Estimated by a model fitted to DFT

Formula & Theory & Remark & Ideal work of separation (W$_{sep}$) [J/m^2] \\
\hline
Pnma Ir3Si4(100) on Fm-3m Al(100) & ML-estimated r2SCAN+rVV10 & - & 2.7 \\
cubic ScSe(100)/tetragonal Ba$_2$OTe(001) junction & ML-estimated r2SCAN+rVV10 & this method failed a lab check: work of separation & 0.3 \\